At the ML-DFT (r2SCAN) level, AuNi₂Zn₈ [C2/m] shows a reflectance at 450 nm of 60.1 %.